Every entry in this file is a machine-learned estimate of what the listed functional would return, not a calculated or measured result. Some random noise has been added.

The entry for Sn(100)/KCl(001) (rock salt structure) with Si at a dose of 3.4e14 cm^-2 between film and substrate (remark: this method failed a lab check: a work of adhesion's change between two substrates) records the ML-estimated r2SCAN+rVV10 relaxed separation energy per unit area as 0.3 J/m².
Based on ML-estimated r2SCAN, the interfacial work of separation for an interface holding Si impurities at 7.4e14 cm⁻² between Ti(0001) and BaO-ended BaZrO3(001) (cubic perovskite structure) (remark: not checked against measurements) is estimated at 1.1 J/m2.
Note on a layer of Cu(111) on a substrate of YB6(111) (calcium hexaboride structure) with F at a coverage of 0.44 ML sandwiched between them (remark: not checked against measurements): relaxed work of adhesion with ML-estimated r2SCAN is 0.71 J/m2.
Based on ML-estimated r2SCAN, the work of separation (relaxed separated slabs minus the joined interface, per unit area, with the impurity on its preferred side) for aluminium diboride-type ScB2(10-11) coated with Ca(001), with 9.6e14 F atoms per square centimetre at the boundary (remark: not checked against measurements) is estimated at 1.2 J/m2.
Within the ML-estimated r2SCAN approximation, the impurity-modified work of separation for the Ba(110)/Co2Si-type Ni2Si(100) interface after the addition of 7.7e14 atoms/cm² of O (remark: not checked against measurements) takes the value 0.4 J/m2.
Result for one B atom in place of a host Si atom adjacent to the Re_Ge substitutional defect in SiGe (F-43m) (remark: all defects neutral), ML-estimated HSE06 level, pair binding energy: 0.31 eV.
The defect binding energy (pair and separate parts all uncharged, positive means bound) obtained with ML-estimated HSE06 for the nearest-neighbour configuration of the Zn interstitial and a substitutional Sb atom in silicon is 0.29 eV.
This section concerns Pt on the Si sublattice adjacent to the Sr_Si substitutional defect in SiGe (F-43m), whose complex binding energy (sum of the two neutral formation energies minus that of the neutral pair) in ML-estimated HSE06 is about 1.4 eV.
Result for the F_C substitutional defect next to the Li interstitial in SiC (P63mc) (remark: all defects neutral), ML-estimated HSE06 level, pair binding energy: 1.50 eV.
Going by ML-estimated HSE06, the defect-defect binding energy for the Li_Zn substitutional defect directly beside one Al atom in an interstitial position in zinc-blende ZnTe (remark: all defects neutral) should be 2.5 eV.
For the pairing energy (isolated neutral defects minus neutral pair, positive if bound) for an interstitial Cr atom immediately neighbouring substitutional Re on the Zr site in monoclinic ZrO2, the ML-estimated HSE06 value is 4.92 eV.
Question: For C on the Si sublattice at the interface between Ni2Ge and Si(110) (remark: an idealized interface), what is the solute segregation energy (energy with the dopant at its preferred interface site less that with it in the semiconductor) in ML-estimated r2SCAN? Answer: -0.16 eV.
Estimated pair dissociation energy (energy needed to split the neutral pair into isolated neutral defects) for the O-on-S substitution and an adsorbed W atom on neighbouring sites in monolayer WS2 (ML-estimated HSE06): about 0.6 eV.
Question: For Te on a host lattice site located at the Si(110)/Hf5Ge3 (Mn5Si3 type) boundary (remark: an idealized interface), what is the solute segregation energy (energy with the dopant at its preferred interface site less that with it in the semiconductor) in ML-estimated r2SCAN? Answer: -2.1 eV.
Entry for a pair of adjacent defects in monolayer MoS2 comprising one B atom in place of a host Mo atom and H substituting for S: ML-estimated HSE06 defect-pair binding energy (all species neutral, positive for attraction) = 1.78 eV.
